Crystal & Symmetry & Functional & Predicted smallest direct gap [eV] \\
\hline
BiCo₂InO₆ & P-1, no. 2 & ML-HSE06 & 2.36 \\
Ba₃GdInS₆ & R-3c, no. 167 & ML-r²SCAN+rVV10 & 2.80 \\
Cs3LiAg2TeSe2 & P21/m & ML-HSE06+D3 & 2.01 \\
Sc3(TeO3)Cl3 & P-1 & ML-r2SCAN & 1.79 \\